Estimates for ideal, clean interfaces

formula, method, remark, result
AgCd2GaS4(010) (Pmn2_1) deposited on CaMg2As2(10-11) (P-3m1), ML-estimated r2SCAN+rVV10, -, interface separation energy 0.67 J/m2
YB12(111) (Fm-3m) deposited on Ti2GaC(0001) (P6_3/mmc), ML-estimated r2SCAN+rVV10, -, interface separation energy 8.44 J/m2
RuB2(100) (Pmmn) deposited on Pt(110) (Fm-3m), ML-estimated r2SCAN+rVV10, -, interface separation energy 4.73 J/m2
HfIr3(100) (Pm-3m) deposited on InGaN2(010) (Pmc2_1) [wurtzite (10-10)], ML-estimated r2SCAN+rVV10, this method failed a lab check: work of separation, interface separation energy 3.11 J/m2
I41md NbAs(001) on Fddd TiSi2(111), ML-estimated r2SCAN+rVV10, -, interface separation energy 3.97 J/m2
As2Te3(100) (C2/m) deposited on CaSe(100) (Fm-3m), ML-estimated r2SCAN+rVV10, -, interface separation energy 0.27 J/m2
ZrSe2(0001) (P-3m1) deposited on ZnS(111)B (F-43m), ML-estimated r2SCAN+rVV10, -, interface separation energy 0.35 J/m2
Rh2P(110) (Fm-3m) deposited on Zr3Te(100) (I-4), ML-estimated r2SCAN+rVV10, -, interface separation energy 3.14 J/m2
Pm-3m RuAl(110) on P4/nmm BiOF(001), ML-estimated r2SCAN+rVV10, this method failed a lab check: work of separation, interface separation energy 0.88 J/m2
BaF2(110) (Fm-3m) deposited on Zn2V2O7(110) (C2/m), ML-estimated r2SCAN+rVV10, -, interface separation energy 0.59 J/m2
TaN(11-20) (P-62m) deposited on LaOBr(001) (P4/nmm), ML-estimated r2SCAN+rVV10, this method failed a lab check: work of separation, interface separation energy 0.28 J/m2
Fm-3m YH2(110) on Pm-3m TmIn3(110), ML-estimated r2SCAN+rVV10, -, interface separation energy 1.6 J/m2
Be(0001) on Sn-ended Ti2SnC(0001) (211 MAX structure), ML-estimated r2SCAN+rVV10, "this method has passed no lab check, and failed one on pairs that react", work of interfacial separation per unit area 1.61 J/m2
Au(001)–C54-type TiSi2(010) interface, ML-estimated r2SCAN+rVV10, "this method has passed no lab check, and failed one on pairs that react", work of interfacial separation per unit area 2.67 J/m2
Co2Si(101) (Pnma) deposited on HfGeO4(103) (I4_1/a), ML-estimated r2SCAN+rVV10, this method failed a lab check: work of separation, interface separation energy 2.19 J/m2
P6/mmm YB2(11-20) on Fm-3m Ag(111), ML-estimated r2SCAN+rVV10, -, interface separation energy 1.94 J/m2
SnS2(0001) (P-3m1) deposited on SnSe2(0001) (P-3m1), ML-estimated r2SCAN+rVV10, -, interface separation energy 0.26 J/m2
PtAl(110) (P2_13) deposited on GeAsSe(001) (Pnna), ML-estimated r2SCAN+rVV10, this method failed a lab check: work of separation, interface separation energy 0.95 J/m2
Pbcn Rh2O3(100) on P6/mmm Li3N(10-10), ML-estimated r2SCAN+rVV10, -, interface separation energy 3.19 J/m2
KHoS2(10-14) (R-3m) deposited on Sr2Nb2O7(010) (Cmc2_1), ML-estimated r2SCAN+rVV10, -, interface separation energy 0.81 J/m2
MoTe2(001) (P2_1/m) deposited on Rb2PbCl6(111) (Fm-3m), ML-estimated r2SCAN+rVV10, this method failed a lab check: work of separation, interface separation energy 0.25 J/m2
K(110)–graphite-type C(0001) interface, ML-estimated r2SCAN+rVV10, this method failed its lab check, work of interfacial separation per unit area 0.49 J/m2
TaB2(10-11) (P6/mmm) deposited on Li3As(0001) (P6_3/mmc), ML-estimated r2SCAN+rVV10, this method failed a lab check: work of separation, interface separation energy 1.18 J/m2
TiGa3(001) (I4/mmm) deposited on YGe(001) (Cmcm), ML-estimated r2SCAN+rVV10, -, interface separation energy 2.07 J/m2